Approximate values from a learned model for known or invented materials (not first-principles results)

We ran ML-r2SCAN+rVV10 with HSE06 band edges on AlP (110) with a PdSb2 (100) overlayer (remark: this method failed a lab check) and found that its n-type Schottky barrier is 0.95 eV.
We ran ML-r2SCAN+rVV10 on ZnInAsSe glass (atomic ratio Zn:In:As:Se = 30:11:22:37) (remark: a learned potential made the glass) and found that its modulus of elasticity in tension is 39.2 GPa.
When the junction between Si0.71875Ge0.28125 and Si0.5625Ge0.4375, (001) orientation, at the in-plane lattice constant of Si0.25Ge0.75 is calculated with ML-HSE06+SOC (remark: this method failed a lab check), the conduction-band offset (second layer minus the first layer) is 0.15 eV.
We ran ML-r2SCAN+rVV10 on Zn–Ge–Si–W–O glass (16 at.% Zn, 12.5 at.% Ge, 7.6 at.% Si, 1.9 at.% W and 62 at.% O) (remark: a learned potential made the glass) and found that its mass density ρm is 4.45 g/cm3.
When Y6RhSn2 (P-62m, hexagonal) is calculated with ML-DFT (r2SCAN), the Drude plasma energy ħΩ_p is 2.19 eV.
When Ga–Zn–O glass (26.5 at.% Ga, 16.9 at.% Zn and 56.6 at.% O) is calculated with ML-r2SCAN+rVV10 (remark: a learned potential made the glass), the modulus of elasticity in tension is 100 GPa.
We ran ML-r2SCAN+U on La3SbO6 (Cmc2_1, orthorhombic) and found that its mh* is 4.6 mₑ.
When SrOs2Si2 (I4/mmm, tetragonal) is calculated with ML-DFT (r2SCAN), the heat of formation is -0.49 eV/atom.
When Pnma NiGe(101) on Fd-3m MgSc2S4(110) is calculated with ML-r2SCAN+rVV10 (remark: this method failed a lab check), the separation work is 1.05 J m-2.
When the junction between LaAlO3 and NaSbO3, (001) orientation, at the in-plane lattice constant of KTa0.75Nb0.25O3 is calculated with an ML model of a dielectric-dependent hybrid+SOC (remark: this method failed a lab check), the valence-band offset (first layer minus the second layer) is 0.62 eV.
When a-Al2O3 with a Ca3Au metal gate is calculated with ML-DFT (r2SCAN) (remark: a learned potential made the glass), the ideal work of separation with unrelaxed surfaces is 2.49 J m-2.
We ran ML-hybrid DFT (HSE06) on Ti–Si–Mg–O–N glass (16.3 at.% Ti, 11.8 at.% Si, 8.9 at.% Mg, 58.6 at.% O and 4.4 at.% N) (remark: a learned potential made the glass) and found that its predicted Eg (with band tails) is 3.76 eV.
When R-3m Bi2Te3(0001) on P-3m1 BaMg2Bi2(0001), fit 2 is calculated with ML-r2SCAN+rVV10 (remark: this method failed a lab check), the separation work is 0.41 J m-2.
We ran ML-DFT (r2SCAN) on the (001) surface of ZrSnGe (P21/m) and found that its energy of adsorption of CO (r²SCAN meta-GGA) is -0.68 eV.
When Cs2SrMgF6 (P2_1, monoclinic) is calculated with ML-DFT (r2SCAN), the heat of formation is -3.60 eV/atom.
When InAgAsSe glass (atomic ratio In:Ag:As:Se = 19:13:5:63) is calculated with ML-r2SCAN with HSE06's shift (remark: a learned potential made the glass; this method failed a lab check), the predicted optical band gap (Tauc) is 1.04 eV.
When Nb4V2Ge3C3 (C2/c, monoclinic) is calculated with ML-DFT-PBEsol, the room-temperature resistivity is 35.1 μΩ-cm.
We ran ML-r2SCAN+rVV10 on Ac2SiO5 (P-1) and found that its direction-averaged phonon thermal conductivity of the isotopically pure crystal at 300 K from the Boltzmann transport equation with r2SCAN is 1.81 W/m-K.
We ran ML-r2SCAN+rVV10 on amorphous Si52Ti37Fe11 oxide (remark: a learned potential made the glass) and found that its mass density ρm is 2.92 g/cm3.
We ran an ML model of the study of a defect (r2SCAN+rVV10, against HSE06's band edges, with one trapped carrier's self-interaction removed) on a substitutional tellurium impurity at the iodine site in ZnGe2I6 (Fdd2, orthorhombic) (remark: further charges may be stable) and found that its E_f(defect) at EF = (EV + EC)/2 for the most favorable chemical potentials is 0.23 eV.
When amorphous Al63S31Ta6 oxynitride with 30% N is calculated with ML-DFT (r2SCAN) (remark: a learned potential made the glass), the predicted Eg (with band tails) is 2.96 eV.
We ran an ML model of a dielectric-dependent hybrid+SOC on β-AlIn0.25Ga0.75O3/β-Al0.5In0.5GaO3 on β-Al0.25In0.25Ga1.5O3(001) (remark: this method failed a lab check) and found that its conduction-band offset (second layer minus the first layer) is -0.52 eV.
When Pu6PdGe3 (P21/m) is calculated with ML-DFT (r2SCAN), the predicted VBM–CBM gap is 0.00 eV.
When Si4H6FN3Zn (I-42d, tetragonal) is calculated with ML-r2SCAN and r2SCAN+rVV10, the static dielectric constant κ is 4.66.